ML estimates for known or invented materials (not simulated directly).

α-Ta(110) deposited on perovskite yttrium scandate (100) by ML-r²SCAN+rVV10 with HSE06 band edges (remark: this method failed a lab check) => n-SBH 1.82 eV
FeNiGe$_6$Pt [C2/m] by ML-r2SCAN => shear modulus of elasticity 48.7 GPa
MnTl$_2$O$_4$ [P$\bar{1}$], at 300 K by ML-r²SCAN+U => lattice thermal conductivity κ$_l$ in the absence of isotopic disorder 1.81 W m⁻¹ K⁻¹
Pt3Ba on amorphous SiO2 by ML-r2SCAN (remark: a learned potential made the glass) => rigid work of separation 1.09 J/m²
In$_6$Se$_7$ [P2$_1$/m], I$_{\mathrm{Se}}$ defect by ML-HSE06 (remark: further charges may be stable) => donor level (+1/0) above E$_v$ 0.31 eV
Cu$_7$Ti$_{10}$S$_{20}$ [Cm] by ML-r²SCAN+rVV10 => formation energy from the elements -1.25 eV atom⁻¹
Ag10Bi4SeS10 [P-43m], (310) surface by ML-r2SCAN => ionization energy 5.15 eV
W$_3$Ti gate electrode on a-Al$_2$O$_3$ by ML-r2SCAN (remark: a learned potential made the glass; this method failed a lab check) => metal gate effective work function 3.87 eV
PtIn2 on Ge(110) by ML-r²SCAN with HSE06 band edges (remark: this method failed a lab check) => n-SBH 0.67 eV
a-B$_{0.53}$Mg$_{0.47}$O$_{0.97}$N$_{0.2}$ by ML-r²SCAN with HSE06's shift (remark: a learned potential made the glass; this method failed a lab check) => estimated Tauc bandgap E$_g$ 5.59 eV
La$_4$Tl$_{12}$Se$_9$S$_3$ [P4$_2$/m] by ML-HSE06 => estimated bandgap 1.25 eV
CdGaPS [R3m], (0001) surface, from the bulk band edges by ML-HSE06 => ionization energy 5.43 eV
AgAl$_3$Sb$_2$Te$_2$ [P$\bar{4}$m2], Gd$_{\mathrm{Al}}$ defect, in the growth that favours it most by ML-r²SCAN with HSE06 band edges (remark: further charges may be stable) => formation energy with the Fermi level at midgap 1.45 eV
MnPd$_4$In(10$\bar{1}$) surface [P2$_1$/m] by ML-RPBE => ΔE_O (RPBE) 0.82 eV
Mg$_3$Ti$_2$Si$_{13}$SnRu$_{13}$ [P$\bar{1}$] by ML-r²SCAN+rVV10 => estimated bandgap 0.00 eV
orthorhombic distrontium germanide (001)/orthorhombic Sr$_2$Sn(001) by ML-r²SCAN+rVV10 with HSE06 band edges => E$_v$(film) - E$_v$(substrate) -0.19 eV